Compound	Space group	Functional	Remark	Result
P4Se3O3	P6322	ML-r2SCAN+rVV10	without LO-TO splitting	top zone-centre optical mode 1056 cm-1
a-Sr–Al–Si–O (20.3 at.% Sr, 13.6 at.% Al, 8.5 at.% Si and 57.6 at.% O)	-	ML-r2SCAN	a learned potential made the glass	formation energy E_f -3.19 eV per atom
film of V2Ga5 on InGaAs2 (110)	-	ML-r2SCAN	-	specific interfacial energy 1.03 J m-2
TiW3Si2	F222, orthorhombic	ML-r2SCAN	-	plasma frequency 2.64 eV